Machine-learning estimates, not calculations

Q: What does ML-estimated hybrid DFT (HSE06) give for N_i-Y_Hf in monoclinic hafnium(IV) oxide [P21/c]?
A: The association energy (neutral pair from neutral constituents, positive means attraction) is 2.6 eV.

Q: What does ML-predicted hybrid DFT (HSE06) give for C_i-Na_C in 3C-carborundum [F-43m]?
A: The association energy (Na_C^× + C_i^• -> (Na_C-C_i)^•, positive means attraction) is 3.72 eV.